# Surrogate-model predictions for possibly hypothetical materials (not calculations)

Formula & Symmetry & Case & Functional & Remark & Result \\
\hline
monazite PrPO$_{4}$ & - & H interstitial & an ML model of the study of a defect (r²SCAN+rVV10, against HSE06's band edges) & further charges may be stable & E$_{form}$ (mid-gap Fermi level, growth conditions favoring the defect) 1.66 eV \\
Cu$_{2}$Pb$_{6}$SrS$_{8}$ & C222, #21 & Sr antisite on the Pb site, under the most favorable growth conditions for the defect & ML-r²SCAN+rVV10 with HSE06 band edges & further charges may be stable & formation energy (E$_{F}$ = E$_{g}$/2) 0.07 eV \\
InU$_{3}$Mg$_{4}$K$_{4}$N$_{11}$ & Immm, #71 & U self-interstitial, under the most favorable growth conditions for the defect & ML-r²SCAN with HSE06 band edges & further charges may be stable & formation energy (E$_{F}$ = E$_{g}$/2) 4.57 eV \\
M-TaHoO$_{4}$ & - & W dopant on a Ta site, under the most favorable growth conditions for the defect & ML-r²SCAN with HSE06 band edges & further charges may be stable & formation energy (E$_{F}$ = E$_{g}$/2) -0.42 eV \\
Zn$_{2}$SrBaO$_{2}$Se$_{2}$ & P3m1, #156 & La dopant on a Sr site, under the most favorable growth conditions for the defect & ML-r²SCAN with HSE06 band edges & further charges may be stable & formation energy (E$_{F}$ = E$_{g}$/2) -0.59 eV \\
AlLiS$_{2}$ & I$\bar{4}$2d, #122 & S self-interstitial, under the most favorable growth conditions for the defect & ML-r²SCAN with HSE06 band edges & further charges may be stable & formation energy (E$_{F}$ = E$_{g}$/2) 1.55 eV \\
HfAg$_{2}$TeO$_{6}$ & R3, #146 & Fe dopant on a Te site & an ML model of the study of a defect (r²SCAN, against HSE06's band edges, with one trapped carrier's self-interaction removed) & further charges may be stable & E$_{form}$ (mid-gap Fermi level, growth conditions favoring the defect) 2.37 eV \\
Mg$_{2}$Lu$_{6}$S$_{6}$O$_{5}$ & Imm2, #44 & O vacancy, under the most favorable growth conditions for the defect & ML-r²SCAN with HSE06 band edges & further charges may be stable & formation energy (E$_{F}$ = E$_{g}$/2) 0.30 eV \\
NaSb3F10 & P63 & F vacancy, in the growth that favours it most & ML-r²SCAN with HSE06 band edges & further charges may be stable & formation energy (E$_{F}$ = E$_{g}$/2) 0.78 eV \\
NaAsF$_{6}$ & R$\bar{3}$, #148 & As self-interstitial, under the most favorable growth conditions for the defect & ML-r²SCAN with HSE06 band edges & further charges may be stable & formation energy (E$_{F}$ = E$_{g}$/2) 2.60 eV \\
VSr$_{2}$N$_{3}$ & C2/c, #15 & Co dopant on a vanadium site, under the most favorable growth conditions for the defect & ML-r²SCAN with HSE06 band edges & further charges may be stable & formation energy (E$_{F}$ = E$_{g}$/2) 1.74 eV \\
ZnO & P6$_{3}$mc, #186 & B interstitial & an ML model of the study of a defect (r²SCAN, against HSE06's band edges) & further charges may be stable & E$_{form}$ (mid-gap Fermi level, growth conditions favoring the defect) 0.84 eV \\
Bi$_{2}$DyO$_{4}$I & P4/mmm, #123 & Pm dopant on a Dy site, under the most favorable growth conditions for the defect & ML-r²SCAN with HSE06 band edges & further charges may be stable & formation energy (E$_{F}$ = E$_{g}$/2) -0.05 eV \\
AlZnAsSe & R3m, #160 & Sb dopant on a Se site & an ML model of the study of a defect (r²SCAN, against HSE06's band edges) & further charges may be stable & E$_{form}$ (mid-gap Fermi level, growth conditions favoring the defect) 0.65 eV \\
Ag$_{3}$AsS$_{4}$ & Pmn2$_{1}$, #31 & F dopant on a S site, under the most favorable growth conditions for the defect & ML-r²SCAN with HSE06 band edges & further charges may be stable & formation energy (E$_{F}$ = E$_{g}$/2) 0.94 eV \\
Hf$_{3}$SiO$_{8}$ & I$\bar{4}$2m, #121 & Al dopant on a Hf site, under the most favorable growth conditions for the defect & ML-r²SCAN with HSE06 band edges & further charges may be stable & formation energy (E$_{F}$ = E$_{g}$/2) -0.11 eV \\
Y$_{2}$Sr$_{2}$Se$_{5}$ & Pnnm, #58 & Sb dopant on a Se site & an ML model of the study of a defect (r²SCAN, against HSE06's band edges) & further charges may be stable & E$_{form}$ (mid-gap Fermi level, growth conditions favoring the defect) 1.26 eV \\
K$_{2}$SeBr$_{6}$ & P4/mnc, #128 & Na interstitial, under the most favorable growth conditions for the defect & ML-r²SCAN+rVV10 with HSE06 band edges & further charges may be stable & formation energy (E$_{F}$ = E$_{g}$/2) 0.64 eV \\
Cu2HgSiTe2S2 & C2 & interstitial H & an ML model of the study of a defect (r²SCAN, against HSE06's band edges) & further charges may be stable & E$_{form}$ (mid-gap Fermi level, growth conditions favoring the defect) 1.53 eV \\
VNa$_{3}$O$_{4}$ & P$\bar{1}$, #2 & O self-interstitial & an ML model of the study of a defect (r²SCAN, against HSE06's band edges) & further charges may be stable & E$_{form}$ (mid-gap Fermi level, growth conditions favoring the defect) 2.09 eV \\
InLaBa$_{2}$Se$_{4}$ & P2/m, #10 & Nb dopant on an In site, under the most favorable growth conditions for the defect & ML-r²SCAN with HSE06 band edges & further charges may be stable & formation energy (E$_{F}$ = E$_{g}$/2) 1.48 eV \\
ScCuSe$_{2}$ & C2/m, #12 & Fe dopant on a Se site, under the most favorable growth conditions for the defect & ML-r²SCAN with HSE06 band edges & further charges may be stable & formation energy (E$_{F}$ = E$_{g}$/2) 2.97 eV \\
CuZn2InSe4 & I-42m & Mg on In's site, in the growth that favours it most & ML-r²SCAN with HSE06 band edges & further charges may be stable & formation energy (E$_{F}$ = E$_{g}$/2) 0.26 eV \\
C$_{14}$H$_{19}$BO$_{4}$ & P2$_{1}$, #4 & C antisite on the B site, under the most favorable growth conditions for the defect & ML-r²SCAN with HSE06 band edges & further charges may be stable & formation energy (E$_{F}$ = E$_{g}$/2) 1.63 eV \\
Mg2AsN3 & Cmc21 & interstitial H & an ML model of the study of a defect (r²SCAN, against HSE06's band edges, with one trapped carrier's self-interaction removed) & further charges may be stable & E$_{form}$ (mid-gap Fermi level, growth conditions favoring the defect) 1.24 eV \\
ZrSnS3 & Pnma & Si on Zr's site, in the growth that favours it most & ML-r²SCAN+rVV10 with HSE06 band edges & further charges may be stable & formation energy (E$_{F}$ = E$_{g}$/2) 0.78 eV \\
VMgCuS$_{4}$ & Cmcm, #63 & Mg vacancy, under the most favorable growth conditions for the defect & ML-r²SCAN with HSE06 band edges & further charges may be stable & formation energy (E$_{F}$ = E$_{g}$/2) 1.15 eV \\
ZnSb$_{2}$ & I4$_{1}$22, #98 & H interstitial & an ML model of the study of a defect (r²SCAN+rVV10, against HSE06's band edges) & further charges may be stable & E$_{form}$ (mid-gap Fermi level, growth conditions favoring the defect) 1.28 eV \\
As2Te3 & I213 & S on As's site & an ML model of the study of a defect (r²SCAN, against HSE06's band edges) & further charges may be stable & E$_{form}$ (mid-gap Fermi level, growth conditions favoring the defect) 1.10 eV \\
SrMg3SiN4 & I41/a & interstitial Tl, in the growth that favours it most & ML-r²SCAN with HSE06 band edges & further charges may be stable & formation energy (E$_{F}$ = E$_{g}$/2) 4.82 eV \\
Ca$_{2}$P$_{2}$O$_{7}$ & C2/m, #12 & Ca antisite on the P site, under the most favorable growth conditions for the defect & ML-r²SCAN with HSE06 band edges & further charges may be stable & formation energy (E$_{F}$ = E$_{g}$/2) 3.71 eV \\
NiH$_{19}$C$_{22}$S$_{8}$N$_{17}$ & P$\bar{1}$, #2 & F dopant on a S site & an ML model of the study of a defect (r²SCAN, against HSE06's band edges) & further charges may be stable & E$_{form}$ (mid-gap Fermi level, growth conditions favoring the defect) 1.21 eV \\